Values estimated by a neural network for possibly hypothetical materials (not first-principles results).

Calculations on a-SiO$_{2}$/(Sr,Ho)O$_{x}$/a-HfO$_{2}$ (Sr:Ho = 50:50 in the interlayer) with ML-r²SCAN (remark: a learned potential made the glass; this method failed a lab check; the HfO2 is largely crystalline) yield a threshold shift of -0.799 V.
Calculations on a-SiO$_{2}$/(Ba,Zr)O$_{x}$/a-HfO$_{2}$ (Ba:Zr = 75:25 in the interlayer) with ML-r²SCAN (remark: a learned potential made the glass; this method failed a lab check; the HfO2 is largely crystalline) yield a threshold shift of -1.134 V.
Calculations on a-SiO$_{2}$/(Ga,Mo)O$_{x}$/a-HfO$_{2}$ (Ga:Mo = 75:25 in the interlayer) with ML-r²SCAN (remark: a learned potential made the glass; this method failed a lab check; the HfO2 is largely crystalline) yield a threshold shift of 0.092 V.
With ML-r²SCAN, we obtain for amorphous SiO2/HfO2 with an oxide layer of Nb, at 3.6×10¹⁴ cations/cm² (remark: a learned potential made the glass; this method failed a lab check; the HfO2 is largely crystalline) a threshold shift of -0.238 V.
Calculations on amorphous SiO2/HfO2 with an oxide layer of 75% Sr and 25% Al with ML-r²SCAN (remark: a learned potential made the glass; this method failed a lab check; the HfO2 is largely crystalline) yield a threshold shift of -0.889 V.
With ML-r²SCAN, we obtain for a-SiO$_{2}$/(In,Sn)O$_{x}$/a-HfO$_{2}$ (In:Sn = 75:25 in the interlayer) (remark: a learned potential made the glass; this method failed a lab check; the HfO2 is largely crystalline) a threshold shift of -0.126 V.
With ML-r²SCAN, we obtain for a-SiO$_{2}$/(Po,Sc)O$_{x}$/a-HfO$_{2}$ (Po:Sc = 50:50 in the interlayer) (remark: a learned potential made the glass; this method failed a lab check; the HfO2 is largely crystalline) a threshold shift of -0.685 V.
With ML-r²SCAN, we obtain for the amorphous SiO$_{2}$/HfO$_{2}$ interface with 10.9×10¹⁴ cations per cm² (50% Be, 50% Sm) added as an oxide layer (remark: a learned potential made the glass; this method failed a lab check; the HfO2 is largely crystalline) a threshold shift of -0.268 V.
With ML-r²SCAN, we obtain for a-SiO$_{2}$/(Cs,Y)O$_{x}$/a-HfO$_{2}$ (Cs:Y = 75:25 in the interlayer) (remark: a learned potential made the glass; this method failed a lab check; the HfO2 is largely crystalline) a threshold shift of -1.790 V.
With ML-r²SCAN, we obtain for a-SiO$_{2}$/(Nb,Ti)O$_{x}$/a-HfO$_{2}$ (Nb:Ti = 50:50 in the interlayer) (remark: a learned potential made the glass; this method failed a lab check; the HfO2 is largely crystalline) a threshold shift of -0.164 V.
With ML-r²SCAN, we obtain for an amorphous SiO$_{2}$/HfO$_{2}$ gate stack with 3.6×10¹⁴ cations/cm² in its RaO_x dipole layer (remark: a learned potential made the glass; this method failed a lab check; the HfO2 is largely crystalline) a threshold shift of -1.120 V.
With ML-r²SCAN, we obtain for a-SiO$_{2}$/(Gd,C)O$_{x}$/a-HfO$_{2}$ (Gd:C = 75:25 in the interlayer) (remark: a learned potential made the glass; this method failed a lab check; the HfO2 is largely crystalline) a threshold shift of -0.446 V.
Calculations on a-SiO$_{2}$/(C,Lu)O$_{x}$/a-HfO$_{2}$ (C:Lu = 75:25 in the interlayer) with ML-r²SCAN (remark: a learned potential made the glass; this method failed a lab check; the HfO2 is largely crystalline) yield a threshold shift of -0.460 V.
Calculations on a-SiO$_{2}$/(Cs,Nb)O$_{x}$/a-HfO$_{2}$ (Cs:Nb = 75:25 in the interlayer) with ML-r²SCAN (remark: a learned potential made the glass; this method failed a lab check; the HfO2 is largely crystalline) yield a threshold shift of -1.732 V.
With ML-r²SCAN, we obtain for amorphous SiO2/HfO2 with an oxide layer of 50% Gd and 50% Sm (remark: a learned potential made the glass; this method failed a lab check; the HfO2 is largely crystalline) a threshold shift of -0.475 V.
Calculations on amorphous SiO2/HfO2 with an oxide layer of 75% C and 25% Ba with ML-r²SCAN (remark: a learned potential made the glass; this method failed a lab check; the HfO2 is largely crystalline) yield a threshold shift of -0.971 V.